Estimates for ideal, clean interfaces

ML-r2SCAN+rVV10 gives lanthanum monoselenide (100) grown on magnesium (101̄1) an ideal work of separation (W_sep) of 0.87 J/m^2.